Machine-learning estimates, not calculations

* P63/mcm Ti5Si3(10-10) on Pnnm CuSe2(010): surrogate r2SCAN+rVV10 work of separation 3.39 J/m²
* copper(100)/dinickel silicide (001) junction: surrogate r2SCAN+rVV10 work of separation 3.58 J/m²